Neural-network predictions for materials that may not exist:

Formula & Method & Remark & Elastic modulus (E) [GPa] \\
\hline
amorphous Si88Ni12 oxynitride with 13% N & ML-r2SCAN+rVV10 & a learned potential made the glass & 86 \\
a-SbSeS (atomic ratio Sb:Se:S = 23:62:15) & ML-r2SCAN+rVV10 & a learned potential made the glass & 16.8 \\
a-Zr–Si–O–N (35.4 at.% Zr, 3.1 at.% Si, 30.8 at.% O and 30.8 at.% N) & ML-r2SCAN+rVV10 & a learned potential made the glass & 151 \\
a-AlTiSi (atomic ratio Al:Ti:Si = 36:20:44, mass density 2.796 g cm⁻³) & ML-r2SCAN+rVV10 & a learned potential made the glass & 151 \\
amorphous Sr oxynitride with 95% N & ML-r2SCAN+rVV10 & a learned potential made the glass & 32.2 \\
a-BiPSe (atomic ratio Bi:P:Se = 16:14:70) & ML-r2SCAN+rVV10 & a learned potential made the glass & 17.1 \\
a-Sn–In–Ga–O (16.5 at.% Sn, 12.5 at.% In, 7.7 at.% Ga and 63.3 at.% O) & ML-r2SCAN+rVV10 & a learned potential made the glass & 121 \\
a-Al–Pb–Ca–O–N (29 at.% Al, 10.2 at.% Pb, 9.2 at.% Ca, 28.9 at.% O and 22.7 at.% N) & ML-r2SCAN+rVV10 & a learned potential made the glass & 105 \\